Machine-learning estimates for materials that may not exist (not simulated directly)

ML-r²SCAN run on potassium orthovanadate (K3VO4) (No. 15), (11-1) facet, from the bulk band edges finished: VBM depth below vacuum = 4.7 eV
ML-r²SCAN run on CrBe3As4 (No. 6) finished: plasma frequency ωp = 2.0 eV
ML-r2SCAN+rVV10 with HSE06 band edges run on carbon(111) (diamond structure)–cerium(001) interface finished: Ec − EF at the interface = 3.8 eV
ML-HSE06 run on BeGe3O7 (No. 63), Pd-for-Ge substitution (remark: further charges may be stable) finished: ε(0/+) − Ev = 0.7 eV
ML-r²SCAN run on Y4IrSeS2 (No. 10), (Ir_Y + Y_Ir) defect complex, charge: 0 finished: total energy change on exchanging the positions of two nearby atoms = 5.7 eV
ML-r2SCAN+rVV10 run on Sc4ZrO4(11-20) surface (No. 191) finished: E_vac − EF = 3.1 eV
ML-r²SCAN run on NaAgZrSe3 (No. 11) finished: ion-clamped dielectric constant (r²SCAN) = 8.0
ML-r²SCAN run on HgGaAlO4 (Imma) finished: hole effective mass = 1.6 m_e
ML-r²SCAN run on KNaGdScS4 (No. 14) (remark: without LO-TO splitting) finished: top zone-centre optical mode = 322 cm^-1
ML-r2SCAN+rVV10 run on Al2O3-HfO2-GeO2 glass (34.6 mol% GeO2 and 28.2 mol% Al2O3, balance HfO2) (remark: a learned potential made the glass) finished: ρ = 5.6 g/cm3
ML-r2SCAN+rVV10 run on amorphous B67Mo33 oxynitride with 50% N (remark: a learned potential made the glass) finished: ρ = 3.7 g/cm3
ML-r2SCAN+rVV10 run on tantalum disilicide (0001) (C40 structure)–platinum(001) interface (remark: this method failed a lab check) finished: ideal work of separation (W_sep) = 5.4 J m⁻²